Surrogate-model predictions

Calculations on the PtSi (011)/Be₂C (111) interface with ML-r2SCAN+rVV10 (remark: this method failed a lab check: work of separation) yield a work of separation W_sep of 1.3 J m-2.
With ML-r2SCAN+rVV10, we obtain for the Mo₂C (111)/MgCu₂ (100) interface a work of separation W_sep of 3.5 J m-2.